Formula & Symmetry & System & Method & Remark & Result \\
\hline
AgGa5Te8 & P-42m, #111 & - & ML-DFT-HSE06 & - & shear modulus μ 18.3 GPa \\
P4ScV & P6/mmm, #191 & - & ML-DFT-r2SCAN & - & plasma energy 2.63 eV \\
ScV/amorphous ZrO2 & - & - & ML-DFT-r2SCAN & a learned potential made the glass & unrelaxed work of adhesion 4.58 J/m² \\
Be5Fe & F-43m, #216 & pair of Be_Fe and Fe_Be antisite defects, charge: 0 & ML-DFT-r2SCAN & - & formation energy of a close antisite pair 0.62 eV \\
chalcopyrite MgSb2Sn & - & magnesium-site vacancy (V_{Mg}), under the most favorable growth conditions for the defect & ML-r2SCAN with HSE06 band edges & further charges may be stable & ΔHf (EF = E_VBM + Eg/2) 1.47 eV \\
AuGa11Ni4(301) surface & I4/mmm, #139 & - & an ML model of the study of adsorption in HSE06+D4 (starting from r2SCAN's structures) & - & O* adsorption energy ΔE_ads (hybrid DFT, HSE06+D4) 0.28 eV \\
Cu2In4Rh3 & I4/mmm, #139 & - & ML-revTPSS & - & estimated Eg 0.00 eV \\
BCdRh3(210) surface & Pm-3m, #221 & - & ML-DFT-PBEsol & - & work function 4.72 eV \\
Na2O8PbSe2 & R3m, #160 & - & ML-r2SCAN+rVV10 & - & E_form -1.32 eV per atom \\
SiFe/amorphous ZrO2 & - & - & ML-DFT-r2SCAN & a learned potential made the glass & unrelaxed work of adhesion 1.64 J/m² \\
BiPd6Y12(110) surface & Im-3, #204 & - & ML-DFT-r2SCAN & - & E_ads of NH3 (r2SCAN) -1.08 eV \\
N2ScZr3(10-12) surface & P6_3/mmc, #194 & - & ML-r2SCAN+rVV10 & - & work function 3.44 eV \\
La2PdSn6 & P-3m1 & - & ML-DFT-r2SCAN & - & plasma energy 4.05 eV \\
MgAs2O6 & C2/c & - & ML-DFT-r2SCAN & - & ε∞ 2.94 \\
AlNiSr & Pnma, #62 & - & ML-DFT-r2SCAN & - & electrical resistivity at 300 K 33.6 μΩ cm \\
GeMn4Se2 & I4/mmm, #139 & - & ML-DFT-r2SCAN & - & shear modulus μ 15.3 GPa \\
Cs2TeO2F4 & C2/m & - & ML-DFT-r2SCAN & - & electron band mass 0.90 m_0 \\
As2O8Pt3(001) surface & P-1, #2 & from the bulk band edges & ML-DFT-HSE06 & - & IP 6.44 eV \\
Ag7Al7S14Sc2Te3 & Cm, #8 & - & ML-DFT-r2SCAN & - & E_form -0.97 eV per atom \\
Ti in Au at 800 K & - & - & ML-DFT-r2SCAN & - & grain-boundary segregation free energy ΔG_seg -0.12 eV \\
amorphous La0.6Y0.4O1.29N0.14/4H-SiC interface & - & - & ML-r2SCAN with hybrid band edges & a learned potential made the glass; this method failed a lab check & conduction band offset ΔEc (positive if lower in 4H-SiC) -0.04 eV \\
HgSc2Se4 & Fd-3m, #227 & - & ML-DFT-r2SCAN & - & estimated Eg 0.22 eV \\
BaN4NiZr2 & Cmcm, #63 & - & ML-DFT-r2SCAN & - & shear modulus μ 92 GPa \\
As4B2BeSi & I-4, #82 & neutral silicon-site vacancy (V_{Si}), under silicon-rich conditions & ML-r2SCAN+rVV10 & - & defect formation enthalpy ΔHf 3.19 eV \\